Estimates, from a fitted model

Columns: ML-estimated phonon thermal conductivity [W m⁻¹ K⁻¹]; ML-estimated average volume per atom [Å³]; ML-estimated thermal conductivity [W/m·K]; ML-estimated incompressibility [GPa]; ML-estimated Young's modulus [GPa]
CoCr2Zr = 21.7 14.15 21.8 150 174
Ba₁.₈₁₂H₂.₆₁₈Br₀.₈Cl₀.₂ = 2.24 21.8 1.75 28.9 45.3
Ba0.46Ca0.46Fe4Sb12.04 = 1.61 22.8 1.73 88 123
BaCa₂P₂ = 2.84 30.5 3.34 39.3 63
MgHgSe₂ = 0.93 27.0 1.10 48.7 40.8
YbCd₂As₂Bi₂ = 1.19 26.8 1.11 51 49.6
Ag₀.₈InZn₀.₂Se₂ = 0.72 26.4 0.95 46.0 42.2
PrNiAs = 4.19 19.72 7.7 97 116
CeHgSb₂ = 1.37 27.2 9.3 62 75
YSnRu₂ = 6.7 17.80 23.4 158 197
CaCo₂Sb₂ = 3.74 19.48 14.7 63 94
NiSb₂Os = 4.21 17.99 23.4 145 172
Cs2HgGeTe4 (I-42m) = 0.316 38.5 0.434 15.5 19.1
BaAgB₃S₆ = 0.84 21.7 1.16 25.3 32.1
AlTa4Se8 = 3.77 21.1 1.73 92 102
AlSiAs₃ = 6.3 20.4 4.56 71 108
K₂Ge₃P₃ = 2.72 25.6 3.29 29.9 45.3
Ag₀.₉₇Cu₀.₀₃InTe₂ = 1.31 32.7 1.59 35.0 38.6
Be2Y2Te5 = 1.85 27.2 1.73 41.3 61
SmSbMg = 4.21 26.2 2.81 57 92
Rb₂Mg₅As₄ = 2.47 26.4 2.74 33.3 53
Dy₁₀RuGa₂.₈₅Al₀.₁₅ = 1.65 26.2 0.80 58 80
SnMo₂Pd₁₉ = 2.92 14.82 15.6 193 166
Rb₂As₂S₆ = 1.09 27.9 1.20 13.4 18.9